Approximate values: calculated results with some random noise added.

The binding energy (energy released on pairing) for n-type limit, E_F = E_c for a complex of fluorine in an interstitial position and substitutional silicon on the hafnium site in monoclinic HfO2 (remark: some electrons of Si_Hf–F_i(-3) may be the host's own; Si_Hf–F_i can rearrange into a lower defect; some electrons of Si_Hf(-2) may be the host's own; F_i can rearrange into a lower defect), according to approximate DFT-HSE06, is about -0.20 eV.
System: an InP(110)/Sb2Se3(100) junction; functional: approximate r2SCAN+rVV10; work of separation W_sep: 0.69 J/m2.
With approximate DFT-r2SCAN, the segregation energy from bulk In0.25Ga0.75As for the Be-for-Ga or Be-for-In substitution at the heterointerface of In0.25Ga0.75As on (001)-oriented GaAs (areal density 1.56 × 10¹⁴ cm⁻²) is -0.01 eV.
Method: approximate DFT-r2SCAN; property: work per unit area to separate the interface without relaxation; structure: crystalline NiRu in contact with Al2O3, interfacial oxygen 2 nm⁻² (remark: a learned potential made the glass); value: about 1.83 J/m2.
Method: approximate PBE0; property: (+/0) thermodynamic transition level above the valence band edge; structure: a complex of fluorine in an interstitial position and substitutional tin on the indium site in monoclinic InGaZnO4 (P2/m, long-range-ordered alloy) (remark: Sn_In–F_i(+1) is lower with its parts further apart; the host may rearrange around Sn_In–F_i(+1); Sn_In–F_i(0) is lower with its parts further apart; Sn_In–F_i can rearrange into a lower defect); value: about 0.8 eV.
The approximate DFT-r2SCAN value of the activation barrier for migration along the (0 0 1) plane (upper bound) for F migration by the interstitial mechanism in Al2O3 (C2/m, θ-phase, charge -1) is about 2.3 eV.
Note on Br_i diffusion in cubic In2O3 (Ia-3, bixbyite, charge state -1) (remark: In r2SCAN a form with the displaced host atom further from the guest, or the host further rearranged, lies up to 0.3 eV below the lowest compact form): E_mig for 3D diffusion with approximate DFT-HSE06 is about 1.60 eV.
In approximate DFT-r2SCAN, the E_mig for 3D diffusion associated with Br_i diffusion in hexagonal BeO (P63mc, wurtzite, charge state -1) is 2.98 eV.
For Si0.5Ge0.5 on (111) Si with C substitution for either Ge or Si at the interface (areal density 1.95 × 10¹⁴ cm⁻²) (remark: the alloy is an ordered stand-in), approximate DFT-HSE06 gives the partitioning energy (bulk Si0.5Ge0.5 minus bulk Si) as about 0.12 eV.
